According to ML-r2SCAN, Sr4HgF10 in C2 has a maximum phonon gap width Δω_max of 6 cm⁻¹.
According to ML-r2SCAN, GaIn3Tl12S12 in P21/m, no. 11 has a maximum phonon gap width Δω_max of 25 cm⁻¹.
At the ML-r²SCAN+rVV10 level, Ag3Bi3ZrSe8 in C2/m shows a maximum phonon gap width Δω_max of 2 cm⁻¹.
According to ML-r²SCAN+U, CoErO3 in P1, no. 1 has a maximum phonon gap width Δω_max of 12 cm⁻¹.